Machine-learning estimates, not calculations

P6/mmm SrPd5(11-21) on Fd-3m YNi2(110) by ML-estimated r2SCAN+rVV10 → separation work 3.4 J/m2
α-W (111)/MgI2 (01-11) interface by ML-estimated r2SCAN+rVV10 (remark: this method failed a lab check: work of separation) → separation work 1.2 J/m2
ScB2 (11-20)/tetragonal MoO2 (100) interface by ML-estimated r2SCAN+rVV10 → separation work 2.7 J/m2
V2GaC (0001)/PdCu3 (100) interface by ML-estimated r2SCAN+rVV10 → separation work 4.6 J/m2